Estimates, from a fitted model

# ML-estimated energy gap [eV]; ML-estimated thermal conductivity κ [W/(m K)]; ML-estimated Young modulus [GPa]; ML-estimated bulk modulus K [GPa]
Rb3ZrRhCl10: 2.43 0.58 21.8 15.1
ZnAs4: 0.88 2.7 82 54
Gd2SeI2O11: 4.36 1.3 69 63
P-1 K2VO2(AsO4): 3.08 1.8 40.6 28.8
Eu1 Ni1 S2: 0.71 2.4 81 58
Cu3As0.65Sb0.35S4: 1.12 2.5 78 77
Ca1 Ge1 S4 Sr1: 3.28 1.4 53 40.6
Ba1 Br1 Cl1: 6.85 1.0 36.4 31.6